Estimates, from a fitted model

At room temperature, DyBeCl5 has an ML-estimated index of refraction of 1.68.
ML-estimated band gap of TaCr6SbMo3O22 at 300 K: 1.78 electronvolts